Output of a DFT surrogate for materials that may not exist.

ML-r²SCAN with HSE06's shift predicts that amorphous Hf0.46In0.36Sn0.18O1.82 (remark: a learned potential made the glass; this method failed a lab check) has a predicted optical gap E_opt from Tauc extrapolation of 3.51 eV.